Machine-learning estimates, not calculations

- Zr2Ni(211) (I4/mcm)/IrSb3(110) (Im-3) interface: ML-predicted r2SCAN+rVV10 (remark: this method failed a lab check: work of separation) work of separation 3.2 J/m²